# Surrogate-model predictions (not calculations)

## amorphous 81.8In2O3-10.9SiO2-7.3HfO2 (mol%)
ML-r²SCAN+rVV10 results
remark: a learned potential made the glass
gravimetric density: 6.77 g/cm3

## Ba63Sc17Ti20 metallic glass
ML-r2SCAN meta-GGA results
remark: a learned potential made the glass
gravimetric density: 4.22 g/cm3

## amorphous 37Al2O3-32.9SnO2-30.1SiO2 (mol%)
ML-r²SCAN+rVV10 results
remark: a learned potential made the glass
gravimetric density: 3.95 g/cm3

## amorphous 42.8ZnO-27.8WO3-22.5GeO2-7In2O3 (mol%)
ML-r²SCAN+rVV10 results
remark: a learned potential made the glass
gravimetric density: 5.80 g/cm3

## a-B0.48Sr0.39Ti0.13O0.996N0.249
ML-r²SCAN+rVV10 results
remark: a learned potential made the glass
gravimetric density: 3.53 g/cm3

## amorphous 47.9ZnO-22.7Ga2O3-19.6SnO2-9.8WO3 (mol%)
ML-r²SCAN+rVV10 results
remark: a learned potential made the glass
gravimetric density: 5.86 g/cm3

## amorphous 46Al2O3-51.1SiO2-2.9TiO2 (mol%)
ML-r²SCAN+rVV10 results
remark: a learned potential made the glass
gravimetric density: 2.82 g/cm3

## amorphous Co30Fe32B23Ti15
ML-r2SCAN meta-GGA results
remark: a learned potential made the glass
gravimetric density: 7.07 g/cm3

## amorphous Sn63Zn28Ga9 oxide
ML-r²SCAN+rVV10 results
remark: a learned potential made the glass
gravimetric density: 6.31 g/cm3

## amorphous 51.8HfO2-20.5Al2O3-18.1SiO2-9.6TiO2 (mol%)
ML-r²SCAN+rVV10 results
remark: a learned potential made the glass
gravimetric density: 6.09 g/cm3

## amorphous Ta71B19Fe10 oxide
ML-r²SCAN+rVV10 results
remark: a learned potential made the glass
gravimetric density: 6.59 g/cm3

## amorphous 45.7GeO2-33.1TiO2-14.3Al2O3-6.9SiO2 (mol%)
ML-r²SCAN+rVV10 results
remark: a learned potential made the glass
gravimetric density: 3.64 g/cm3

## amorphous 44.7SnO2-16.4In2O3-15.1Ga2O3-23.7WO3 (mol%)
ML-r²SCAN+rVV10 results
remark: a learned potential made the glass
gravimetric density: 6.45 g/cm3

## amorphous 46Ta2O5-32.1TeO2-21.9SiO2 (mol%)
ML-r²SCAN+rVV10 results
remark: a learned potential made the glass
gravimetric density: 6.28 g/cm3

## amorphous Zn82S9Ge9 oxide
ML-r²SCAN+rVV10 results
remark: a learned potential made the glass
gravimetric density: 5.12 g/cm3

## amorphous Zr65Ta22Si13 oxide
ML-r²SCAN+rVV10 results
remark: a learned potential made the glass
gravimetric density: 5.72 g/cm3